ML estimates for materials that may not exist:

CdSn7Nb8O28 in C2, monoclinic by ML-PBEsol+U -> static relative permittivity 48.6
SrCrTi(PO4)3 in Cc, monoclinic by ML-r2SCAN+U and HSE06 -> static relative permittivity 11.0